InTaO$_{3}$ in R-3; ML-r²SCAN; electronic permittivity: 5.18
La$_{2}$YAl$_{3}$Se$_{3}$O$_{18}$ in P312; ML-r²SCAN; electronic permittivity by r2SCAN: 3.56
YTiF$_{7}$ in P2$_{1}$; ML-r²SCAN; electronic permittivity by r2SCAN: 2.41
Y$_{3}$BeGaS$_{7}$ in P6$_{3}$; ML-r²SCAN; electronic permittivity by r2SCAN: 6.33
Ca$_{11}$CdO$_{12}$ in P4/mmm; ML-r²SCAN; electronic permittivity: 3.61
Mg$_{14}$CoVO$_{16}$ in Pmmm; ML-r2SCAN+U+rVV10 and PBEsol+U; electronic permittivity: 3.63
Tl$_{2}$HfBr$_{6}$ in R-3; ML-r2SCAN and r2SCAN+rVV10; electronic permittivity: 4.26
Sn$_{2}$As$_{7}$Br in P2$_{1}$/m; ML-r²SCAN; electronic permittivity by r2SCAN: 12.1
Ca11(CN2)2N6 in P42/mnm; ML-HSE; electronic permittivity: 4.64
Ni$_{3}$InCNCl$_{2}$ in Pnma; ML-HSE; electronic permittivity: 5.62
RbNaHfO$_{3}$ in C2/c; ML-r²SCAN; electronic permittivity by r2SCAN: 3.03
In$_{4}$SiC$_{4}$ in P6$_{3}$mc; ML-r²SCAN; electronic permittivity by r2SCAN: 9.6
Na$_{3}$CrF$_{5}$ in Cm; ML-HSE; electronic permittivity: 1.96
LaNa$_{2}$BiO$_{2}$Se$_{2}$ in P4mm; ML-r²SCAN; electronic permittivity: 6.80
Ag$_{2}$CaGeO$_{4}$ in I-4; ML-r²SCAN; electronic permittivity by r2SCAN: 4.08
Rb$_{2}$PuF$_{6}$ in P-3m1; ML-HSE; electronic permittivity: 2.19
Ba$_{3}$Nd$_{4}$O$_{9}$ in R32; ML-HSE; electronic permittivity: 3.79
K2AlF5 in Pnma; ML-r2SCAN+U and HSE06; electronic permittivity: 1.90
Bi$_{4}$IBrCl$_{2}$O$_{4}$ in P-1; ML-r²SCAN; electronic permittivity by r2SCAN: 5.66
SrPbF$_{6}$ in R-3m; ML-r²SCAN; electronic permittivity by r2SCAN: 2.57
NaIn$_{5}$Se$_{8}$ in P-42m; ML-r2SCAN and r2SCAN+rVV10; electronic permittivity: 6.38
MgMnTi(PO$_{4}$)$_{3}$ in Cc; ML-PBEsol+U; electronic permittivity: 3.78
MnFeTh$_{2}$O$_{6}$ in P1; ML-PBEsol+U; electronic permittivity: 5.20
Na3MnCr3O8 in R-3m; ML-r2SCAN+U and HSE06; electronic permittivity: 3.99